| Crystal | Space group | Method | Remark | Result |
|---|---|---|---|---|
| Cs3Na14I4Cl25 | P-1 | ML-r2SCAN+rVV10 | - | formation energy per atom -1.68 eV atom⁻¹ |
| AlAs/Si1−xGex (x = 0.40625) heterojunction, coherently strained to (001)-oriented Ge | - | ML-HSE06 + SOC | this method failed a lab check | valence band offset (AlAs relative to Si0.59375Ge0.40625) -0.78 eV |
| lithium gallium hydride Li3GaH6 | R-3, #148 | ML-DFT (r2SCAN) | without LO-TO splitting | highest Γ-point phonon frequency 1639 1/cm |
| La12Mn15Fe3SnGe3 | I-4m2, #119 | ML-DFT (r2SCAN) | - | formation energy per atom -0.20 eV atom⁻¹ |